Estimates, from a fitted model

compound | ML-estimated volume per atom [Å³/atom]
CeSiRh2.3S0.7, 17.04
La4CoSb2Se10, 25.5
Br9Rb3Yb2, 35.3
F12K4Zn3, 14.21
MgPbSe4Si, 25.6
AgSn (No. 129), 22.1
Na9S24Sb2Se6Y3, 24.4
CeH2O6V2, 10.42